Estimated by a model fitted to DFT

tetragonal zirconium(IV) oxide in P4_2/nmc, tetragonal, interstitial Ag diffusion, net charge 0 by ML-estimated r2SCAN -> migration barrier 1.29 eV
α-quartz germanium(IV) oxide in P3_121, trigonal, interstitial S diffusion, doubly negative by estimated r2SCAN -> migration barrier 0.46 eV